Estimates, from a fitted model

# ML-estimated energy gap [eV]; ML-estimated thermal conductivity [W/(m K)]; ML-estimated static relative permittivity; ML-estimated formation energy [eV/atom]; ML-estimated volume per atom [Å³]
Sr₀.₉₆Ba₀.₀₄Co₂O₂ (I4₁/amd, tetragonal) = 1.2 4.2 14.4 -1.66 13.90
Cu1.55Ag0.45ZnSnS4 = 1.5 2.0 10.5 -0.57 20.6
SnZr₀.₇₂Ti₀.₂₈Se₃ = 0.8 0.79 43.5 -1.02 25.3
Hg₀.₁Zn₀.₉SiP₂ = 2.1 12 11.5 -0.39 19.18
KSr₀.₀₅Ba₀.₉₅B₅O₉ = 4.1 2.8 6.3 -2.78 12.38
MnS₁.₂Se₀.₈ = 1.7 2.9 13.4 -0.67 19.82
Cs₂GdCu₃Te₄ = 1.4 0.77 11.4 -0.91 30.5
Al₀.₆₈In₀.₃₂P = 2.4 17 10.5 -0.61 21.9
RbHg0.4Mn0.6SbSe3 (P21/c) = 1.4 0.51 16.7 -0.69 30.4
DyGe0.3P4.7 = 1.0 2.9 15.1 -0.63 19.87
Sr₂Ni₀.₈₈Mg₀.₁₂WO₆ = 3.2 2.9 17.5 -2.66 12.18
Co₀.₆Sn₀.₄As₂ = 0.29 4.9 35.0 -0.21 18.19
BaFe₄HgO₈ = 2.0 2.5 16.5 -1.75 14.17
Li3HoCl6 (P21/c) = 6.8 1.0 8.8 -2.32 21.4
Nd2MoO6 = 3.4 2.5 15.8 -3.09 14.02
Na2SrSi3Ag2S9 = 2.9 0.54 10.1 -1.05 22.3